## AcLaF6 in R-3m
ML-r²SCAN shifted to the HSE06 gap results
birefringence Δn at long wavelengths: 0.0174